| formula | symmetry | theory | cohesive energy [eV/atom] |
|---|---|---|---|
| CsAg5Te4 | P2/c | ML-r2SCAN meta-GGA | 2.71 |